Task: estimate the ML-r²SCAN+U result for V₂MnRb₂O₇ (P4₂/mnm, tetragonal).
Answer: hole mass 19.5 m_e

Task: estimate the ML-r²SCAN+rVV10 with HSE06 band edges result for RuAl(110) on WO3(010) (monoclinic tungsten trioxide structure).
Answer: electron barrier -0.08 eV

Task: estimate the ML-r2SCAN result for a neutral O vacancy in Al4Si3O12 (Pnma) (O-rich).
Answer: formation energy 5.91 eV

Task: estimate the ML-HSE06 + spin-orbit coupling result for the GaAs/In₀.₀₆₂₅Al₀.₃₁₂₅Ga₀.₆₂₅As₀.₅P₀.₅ heterojunction, pseudomorphic on GaAs(001) (remark: this method failed a lab check).
Answer: hole barrier from the first layer into the second 0.35 eV

Q: What does ML-r²SCAN+rVV10 give for VIn₅Hg₂K₈S₁₆ (Cmm2, orthorhombic)?
A: The bulk modulus is 25.1 GPa.

Task: estimate the ML-r2SCAN result for Cr₄LaC₄ (100) (I4/m, tetragonal).
Answer: work function 2.47 eV

Q: What does ML-r2SCAN give for Cd₂₆RbSe₂₆At (311̄) (Cm, monoclinic)?
A: The surface energy is 0.33 J/m2.

Q: What does ML-r2SCAN give for La₄₃Sb₁₄Pt₂Rh₈ (210) (Pnma, orthorhombic)?
A: The adsorption energy of H by r2SCAN is -1.06 eV.